| formula | theory | remark | barrier height ΦBp [eV] |
|---|---|---|---|
| Ti₂AlN (0001)/gallium phosphide (111)A, coincidence cell 3 | ML-r2SCAN+rVV10 with HSE06 band edges | this method failed a lab check | 1.05 |
| silver (111)/zinc selenide (110) | ML-r2SCAN+rVV10 with HSE06 band edges | this method failed a lab check | 1.43 |
| P63/mmc PdTe(0001) on P-3m1 Mg3Sb2(01-11), fit 2 | ML-r2SCAN+rVV10 with HSE06 band edges | this method failed a lab check | 0.03 |
| ditantalum nitride (0001)/gallium borate (10-11) | ML-r2SCAN+rVV10 with HSE06 band edges | this method failed a lab check | 4.59 |
| P63/mmc CrSb(10-11) on P63/mmc BN(0001), fit 2 | ML-r2SCAN+rVV10 with HSE06 band edges | this method failed a lab check | 3.90 |
| SrHg (100)/TaVO₅ (100) | ML-r2SCAN+rVV10 with HSE06 band edges | this method failed a lab check | 3.44 |
| IrGe (011)/germanium (100) | ML-r2SCAN+rVV10 with HSE06 band edges | this method failed a lab check | -0.08 |
| titanium (0001)/potassium azide (112) | ML-r2SCAN+rVV10 with HSE06 band edges | this method failed a lab check | 3.97 |
| CoPt (100)/Cu₂CdSiSe₄ (010) | ML-r2SCAN+rVV10 with HSE06 band edges | this method failed a lab check | 0.95 |
| tantalum monoboride (010)/rhombohedral lanthanum aluminate (10-14) | ML-r2SCAN+rVV10 with HSE06 band edges | this method failed a lab check | 4.08 |
| P63/mmc Ta4AlC3(0001) on P42/mnm MgSb2O6(001) | ML-r2SCAN+rVV10 with HSE06 band edges | this method failed a lab check | 3.03 |
| P63/mmc Mg(0001) on R-3m MgCN2(01-12) | ML-r2SCAN+rVV10 with HSE06 band edges | this method failed a lab check | 3.17 |
| niobium arsenide (001)/Ba₂ZrS₄ (001) | ML-r2SCAN+rVV10 with HSE06 band edges | this method failed a lab check | 2.32 |
| copper (111)/gallium arsenide (111)B | ML-r2SCAN+rVV10 with HSE06 band edges | this method failed a lab check | 0.44 |
| titanium (10-11)/boron phosphide (110) | ML-r2SCAN+rVV10 with HSE06 band edges | this method failed a lab check | 0.89 |
| Nb₄N₅ (001)/digallium pentatelluride (100), coincidence cell 3 | ML-r2SCAN+rVV10 with HSE06 band edges | this method failed a lab check | 1.06 |